A fitted model's guesses for real and hypothetical materials.

Crystal; Method; Interface energy [J/m²]
Sc5Si3/Si (111) contact, with segregated Ti; ML-r²SCAN; 0.38
TaNi2Ga/ZnO (0001) contact; ML-r²SCAN; 0.04
Nb5Si3/Ge (001) contact; ML-r²SCAN; 1.26
TiSb2/Si (001) contact, with segregated Sr; ML-r²SCAN; 0.85